# ML estimates for possibly hypothetical materials (not simulated directly)

## MgYBr3 (Pnma)
ML-HSE06 results
optical permittivity ε_opt: 4.83

## amorphous Si24.5Al6.8Ca4.7O64
ML-r2SCAN results
remark: a learned potential made the glass
ε(0): 5.51

## Bi-II, Pd at infinite dilution
ML-r2SCAN+rVV10 results
solution energy E_sol (elemental solute reference): 0.21 eV

## tetragonal BaO2(110) on top of tetragonal AlInP2(100) [zincblende (110)]
ML-r2SCAN+rVV10 results
remark: this method failed a lab check
work of separation per unit area: 0.90 J m⁻²

## C2/m CuAl(11-2) on R-3m RbLaS2(10-14)
ML-r2SCAN+rVV10 with HSE06 band edges results
remark: this method failed a lab check
n-type barrier height: 0.86 eV

## Pca21 ZrO2(100) on R-3m KLaO2(10-14), fit 2
ML-r2SCAN+rVV10 results
remark: this method failed a lab check
work of separation per unit area: 1.24 J m⁻²

## La3In4Si6Rh6 (P1)
ML-r2SCAN results
formation energy: -0.84 eV per atom

## Li2ZnTiO4 (C2221)
ML-r2SCAN results
low-frequency dielectric constant: 8.1